Surrogate-model predictions

| formula | symmetry | case | theory | remark | result |
|---|---|---|---|---|---|
| wurtzite AlN | - | Mn_Al–Zr_Al center | ML-estimated DFT-HSE06 | shallow levels aren't counted | (+2/+1) level's depth below the conduction band minimum 4.83 eV |
| bixbyite In2O3 | Ia-3 | F on O's site next to Sr on In's site | ML-estimated DFT-HSE06 | shallow levels aren't counted | (+1/0) level's depth below the conduction band minimum 2.27 eV |
| HfO2 | Pca21 | Al on Hf's site next to Re on Hf's site | ML-DFT-HSE06 | shallow levels aren't counted | (+3/+2) level's depth below the conduction band minimum 5.61 eV |
| MgO | Fm3̄m, #225 | As_O–Hf_Mg center | ML-estimated DFT-HSE06 | shallow levels aren't counted | (+3/+2) level's depth below the conduction band minimum 5.34 eV |